# Properties predicted by machine learning for possibly hypothetical materials (not calculations)

Formula & Space group & Theory & Mean electron effective mass [electron masses] \\
\hline
aluminate sodalite WAl6Ca4O16 & I-43m & ML-r²SCAN & 0.57 \\
CaRb2Br4 & Pbam & ML-r²SCAN+rVV10 & 0.39 \\
Ca5Hf2Ti3Se9S6 & Pm-3m & ML-HSE06 & 0.44 \\
Ni2Na2TeO6 & C2/m & ML-r²SCAN+U & 0.47 \\
Ti3S5O16 & Cm & ML-r²SCAN+U & 8.6 \\
Cs2BeF4 & P4/nmm & ML-r²SCAN & 0.49 \\
Sn3Y2Mg3S12 & Pmc2_1 & ML-HSE06 with spin-orbit coupling where it matters & 0.37 \\
Cs4AsBr & C2/c & ML-r²SCAN+rVV10 & 0.29 \\
Cd2Hf3O8 & C2/m & ML-r²SCAN & 0.44 \\
B18H14O4Mo3 & P2_1 & ML-r²SCAN+rVV10 & 6.3 \\
Al2CuNaTe4 & I-4 & ML-r²SCAN+rVV10 & 0.231 \\
Pb3BaK5F13 & R3c & ML-r²SCAN & 1.55 \\
Pa2CoCeO8 & C2/c & ML-r²SCAN+U & 20.2 \\
Ce6Li3Ba4Cs9P2S19 & Cc & ML-r²SCAN+rVV10 & 32 \\
SnCrPO6 & P4_2nm & ML-r²SCAN+U & 0.94 \\
Mg5Sn2Si8O22F2 & C2/m & ML-r²SCAN & 1.48 \\
RhAsS4 & P2/m & ML-r²SCAN & 0.58 \\
SrCaAuSb & P2/c & ML-r²SCAN & 0.246 \\
LiV4O10 & P-1 & ML-r²SCAN+U & 5.0 \\
TiY2O5 & Pnma & ML-r²SCAN, without spin-orbit coupling, over all directions & 2.58 \\
PuLi2Br8 & C2/m & ML-r²SCAN+rVV10 & 14.1 \\
Zn4BiSe2Cl5 & P2_1/c & ML-r²SCAN+rVV10 & 1.01 \\
Rb2IBr & P3m1 & ML-r²SCAN+rVV10 & 0.38 \\
Gd3Rb3Cs4Fr2F18 & Cm & ML-r²SCAN & 0.54 \\